Q: What does ML-r2SCAN+U give for tetragonal LaNiPuO6 (I4/m, No. 87)?
A: The hole mass is 4.8 m_e.

Q: What does ML-DFT-r2SCAN give for orthorhombic BaCa2ZnO4 (Cmcm, No. 63)?
A: The hole mass is 2.69 m_e.

Q: What does ML-r2SCAN+rVV10 give for orthorhombic Al3Tl3Cd2Cl16 (Pnma, No. 62)?
A: The hole mass is 5.9 m_e.

Q: What does ML-r2SCAN+rVV10 give for CaIn2SnF6 (R3)?
A: The hole mass is 2.89 m_e.

Task: estimate the ML-DFT-r2SCAN result for triclinic ordered CaTiGe0.25Si0.75O5 (P1, No. 1).
Answer: hole mass 5.6 m_e

Q: What does ML-r2SCAN+rVV10, averaged at 300 K give for SeBiO3(AsO4) (P-1)?
A: The mean hole mass is 3.6 mₑ.

Q: What does ML-r2SCAN+U give for Fe2F7 (Imma)?
A: The hole mass is 4.4 m_e.

Q: What does ML-r2SCAN+rVV10 give for tetragonal Ca3BiAs (I-4m2, No. 119)?
A: The hole mass is 0.48 m_e.